Estimates, from a fitted model

# ML-estimated band gap [electron volts]; ML-estimated atomic volume [Å³]; ML-estimated melting point [kelvins]; ML-estimated incompressibility [GPa]; ML-estimated formation enthalpy [eV/atom]
Lu0.6Nd0.4PO4 = 7.98, 12.09, 1855, 144, -3.4
KRb4BS4 = 3.17, 31.1, 924, 17.5, -1.2
Ba0.06Pb0.94S = 0.64, 26.6, 1319, 51, -0.59
Eu2MnSi2Se6O0.75Te0.25 = 2.11, 25.7, 1255, 42.3, -1.4
Ba0.8Ca0.2GdCuSe3 = 1.94, 25.4, 1511, 51, -1.8
As0.1455Sb0.8245Bi0.95S3.08 = 1.37, 24.6, 890, 32.9, -0.29
Na4P2MoO10 = 3.52, 12.84, 1063, 51, -2.4
LiAuSe4 = 1.05, 22.7, 823, 31.3, -0.34
BaTbCuSe3 (Cmcm) = 1.95, 25.7, 1538, 49.7, -1.8
Co0.93Cd2.15Cu0.0372In0.8928Se4 = 1.37, 26.0, 1194, 49.3, -0.56
Ba0.85Hg0.15TiO3 = 3.30, 12.93, 1674, 123, -3.3
Ga0.3In0.7CuTe2 = 1.08, 28.7, 1042, 44.9, -0.34
Rb2BAgCl6 (Fm-3m) = 4.20, 27.2, 594, 19.0, -1.5
Sr2YVO6 = 2.81, 14.21, 2153, 115, -3.3
PBi(TeO4)2 = 3.56, 14.24, 1060, 52, -1.6
Ba2MnAg1.86S0.06Se1.94O2 = 1.23, 20.3, 1464, 60, -1.7
Si0.65Ge0.35Ru = 0.25, 13.30, 1877, 199, -0.55
Cs3B6ClO10 = 6.76, 15.07, 1132, 49.5, -2.6
MgCdGeS4 = 3.09, 22.6, 1222, 46.8, -0.9
Rb2PtBr3F3 = 1.94, 24.7, 683, 16.0, -1.7
Cu3Na0.25K0.75Sn2O6 = 2.20, 13.99, 1390, 109, -1.4
Rb2Cd5Sb4 = 0.41, 31.5, 897, 26.4, -0.31
InP0.9Sb0.1 = 1.12, 26.2, 1186, 66, -0.32
Cs3N = 1.02, 43.8, 571, 10.3, -0.11
TaNa3O4 = 4.69, 12.18, 1572, 76, -2.6
Ba5Cd0.95Ga6Zn0.05Se15 = 2.55, 28.4, 1260, 35.1, -1.4
Ca0.14Eu0.86TiO3 = 1.70, 11.97, 2110, 183, -3.5
Cs2Zn3Se4 = 3.19, 28.8, 1295, 26.3, -1.1
FeGeAs3O11 = 3.05, 12.95, 1133, 64, -1.5
Y1.75Ho0.25MgSe4 = 2.52, 27.3, 1720, 60, -1.9
KInO2 (R-3m) = 3.86, 14.29, 1872, 99, -1.9
Ca2Sb2Te7 = 0.58, 32.2, 975, 33.6, -0.66